Approximate values: calculated results with some random noise added.

When Ia-3 Lu2O3(110) on Fm-3m PbS(110) is treated with approximate r2SCAN+rVV10 with HSE06 band edges, the conduction band offset (Lu₂O₃ relative to PbS) is about 3.33 eV.
The conduction band offset (Bi₂O₂S relative to Sb₂Te₃) obtained with approximate r2SCAN+rVV10 with HSE06 band edges for Bi₂O₂S(110)/Sb₂Te₃(0001) is 0.12 eV.
Density functional theory with approximate r2SCAN+rVV10 with HSE06 band edges puts the conduction band offset (Sr₃V₂O₈ relative to Nb₂O₅) for R-3m Sr3V2O8(0001) on C2/c Nb2O5(100) at about 1.58 eV.
Entry for P-4m2 InGaAs2(100) [zincblende (110)] on P-3m1 CaMg2Sb2(0001): approximate r2SCAN+rVV10 with HSE06 band edges conduction band offset (InGaAs₂ relative to CaMg₂Sb₂) = about -0.72 eV.
Density functional theory with approximate r2SCAN+rVV10 with HSE06 band edges puts the conduction band offset (PbTe relative to Zr₂N₂S) for Fm-3m PbTe(111) on P63/mmc Zr2N2S(0001) at about 0.05 eV.
Q: What is the approximate r2SCAN+rVV10 with HSE06 band edges conduction band offset (BaSe relative to PbSe) for BaSe(100)/PbSe(100)? A: about 1.3 eV.
Question: For BaSnF₆(101̄0)/monoclinic HfZrO₄(001) [ferroelectric hafnia (100)], what is the conduction band offset (BaSnF₆ relative to HfZrO₄) in approximate r2SCAN+rVV10 with HSE06 band edges? Answer: about -1.35 eV.
